Learned estimates of DFT results for possibly hypothetical materials (not first-principles results)

With ML-r²SCAN, we obtain for trigonal Al1 Bi1 O6 Se1 (P312) a m$_e$* of 0.56 mₑ.

With ML-r2SCAN+rVV10 with HSE06 band edges, we obtain for a vacant Tm site in rhombohedral S3 Sc1 Tm1 (R3m) (remark: further charges may be stable; 4f levels left out) a charge-state transition level (0/−) referenced to the VBM of 0.60 eV.

Calculations on the (001) surface of ZrCuSr (Pnma) with ML-r²SCAN yield an E$_{surf}$ of 0.63 J m⁻².

Calculations on R-3m Bi(0001) on Pnma Sb2S3(100) with ML-r2SCAN+rVV10 (remark: this method failed a lab check) yield a work of separation per unit area of 0.27 J m⁻².